Machine-learning estimates, not calculations

| Formula | Theory | Remark | W_sep [J m-2] |
|---|---|---|---|
| PrMg(111)/Sc2C(0001) interface | surrogate r2SCAN+rVV10 | - | 1.9 |
| Im-3m Ta(110) on I4/mcm Pt3Ge(211) | surrogate r2SCAN+rVV10 | - | 5.1 |
| ScRh3(100)/Y2MoO6(100) interface | surrogate r2SCAN+rVV10 | this method failed a lab check: work of separation | 2.2 |
| HfMo2(111)/body-centered cubic W(110) interface | surrogate r2SCAN+rVV10 | - | 6.1 |
| HgPo(110)/SrBi2O4(100) interface | surrogate r2SCAN+rVV10 | this method failed a lab check: work of separation | 0.4 |
| Ta2Ni(101)/NbBO4(110) interface | surrogate r2SCAN+rVV10 | this method failed a lab check: work of separation | 2.7 |
| R-3m B6O(01-12) on F-43m BN(100) | surrogate r2SCAN+rVV10 | - | 4.1 |
| Ta(110)/Hf2Ge(211) interface | surrogate r2SCAN+rVV10 | - | 4.4 |
| TiSb2(101)/cubic ZnS(100) interface | surrogate r2SCAN+rVV10 | this method failed a lab check: work of separation | 0.9 |
| Au(111)/HoTl(100) interface | surrogate r2SCAN+rVV10 | - | 3.2 |
| TaB(010)/AgInO2(11-20) interface | surrogate r2SCAN+rVV10 | this method failed a lab check: work of separation | 3.6 |
| Pr2O2Te(101)/GaAs(111)B interface | surrogate r2SCAN+rVV10 | - | 1 |
| Be(10-10)/Sr2PdO3(001) interface | surrogate r2SCAN+rVV10 | this method failed a lab check: work of separation | 1.9 |
| Mo3Ge(100)/Re(0001) interface | surrogate r2SCAN+rVV10 | - | 4.6 |
| Bi2Al4O9(010)/NaI(110) interface | surrogate r2SCAN+rVV10 | - | 0.4 |
| Fm-3m NaCl(110) on P-4m2 AlGaAs2(100) [zincblende (110)] | surrogate r2SCAN+rVV10 | - | 0.9 |